| Compound | Space group | Case | Method | Remark | Result |
|---|---|---|---|---|---|
| Re (0001)/Si₃N₄ (0001) (α-silicon nitride structure) | - | - | ML-r2SCAN+rVV10 | this method failed a lab check | work of separation 2.7 J/m² |
| amorphous As18Ge30Sb4S48 | - | - | ML-HSE06 | a learned potential made the glass | predicted gap without tail states 2.2 eV |
| cuprite Cu₂O (110) covered by tetragonal Ca₄Sb₂O (001) | - | - | ML-r2SCAN+rVV10 with HSE06 band edges | - | valence offset (film less substrate) 1.1 eV |
| La21PrSm7Tm3S48 | I-4 | - | ML-HSE06 | 4f levels left out | predicted band gap 2.7 eV |
| glassy Zr₂₆.₅Al₄.₁Ge₃.₄O₆₆ | - | - | ML-r2SCAN+rVV10 | a learned potential made the glass | density 5.2 g/cm³ |
| glassy germanium-silicon-selenium (9 at.% Ge, 17 at.% Si and 74 at.% Se) | - | - | an ML model of a learned potential | - | density 3.4 g/cm³ |
| Ba₀.₅Sr₀.₅TiO₃/CaSnO₃, (001) orientation, at the in-plane lattice constant of Ba₀.₅Sr₀.₅Hf₀.₇₅Ti₀.₂₅O₃ | - | - | an ML model of a dielectric-dependent hybrid + spin-orbit coupling | this method failed a lab check | electron barrier from the first layer into the second 0.3 eV |
| K₂Sr(N₃)₄ | #63 | - | ML-r2SCAN | - | mean electron mass 2.0 electron masses |
| Mn₆Co₂Sn₉C₃O₃₂ | #186 | temperature: 300 | ML-r2SCAN | - | mean lattice thermal conductivity with one isotope of each element at 300 K by the Boltzmann equation in r2SCAN 4 W/(m K) |
| Sn3S4 | Pm-3m | - | ML-r2SCAN | - | resistivity at 300 K 61 μΩ cm |
| Y₄Ti₃Se₉N | #139 | - | ML-r2SCAN+rVV10 | - | shear modulus 43 GPa |
| Er₅TlGa₂ | #140 | - | ML-r2SCAN | - | shear modulus 38 GPa |
| HfN (100)/single-layer PdS₂ | - | - | ML-r2SCAN+rVV10 | - | unrelaxed work of separation 3.6 J/m² |
| Li₄MnCr₃O₈ | #12 | - | ML-r2SCAN+U | - | predicted band gap 1.6 eV |
| rubidium aluminate | #227 | (210) facet | ML-r2SCAN+rVV10 | - | surface energy 1.3 J/m² |
| bilayer Sn3Se4Cl | - | - | ML-r2SCAN+rVV10 | this method failed a lab check | work of separation 0.30 J/m² |
| a-SiO₂/a-HfO₂ interface with In–V oxide interlayer (cation ratio 50:50, total cation dose 3.6×10¹⁴ cm⁻²) | - | - | ML-r2SCAN | a learned potential made the glass; this method failed a lab check; the HfO2 is largely crystalline | threshold shift -0.14 V |
| K₂PdSi₅S₁₂ | #140 | - | ML-r2SCAN | - | bulk modulus 13 GPa |
| LaScSbSe₂ | #99 | - | ML-r2SCAN+rVV10 | - | predicted band gap 0.0 eV |
| Sr₃AlBi₅S₁₂ | #144 | - | ML-r2SCAN+rVV10 | without LO-TO splitting | top optical phonon 414 cm⁻¹ |
| LuTlB | R-3m | (0001) surface | ML-r2SCAN | - | work function 4.2 eV |
| Rb₃U₂NpS₆ | #12 | neutral S-site vacancy, under sulfur-rich conditions | ML-r2SCAN+rVV10 | - | defect formation energy 5.1 eV |
| Bi₃Al₅S₁₂ | #230 | (100) facet | ML-r2SCAN | - | surface energy 0.4 J/m² |
| La₂CaAuC | #123 | - | ML-r2SCAN | - | plasma frequency 3.4 eV |